Compound; Space group; Functional; Largest atomic moment [μB]
CoZn2Ag2; C2/m; ML-r²SCAN; 1.72
AlNiTi; Imma, #74; ML-r²SCAN; 0.76
Ir6Rh2Si2Th; Cmmm, #65; ML-revTPSS; 0.197
CoSi2Y; Cmcm, #63; ML-r²SCAN; 0.40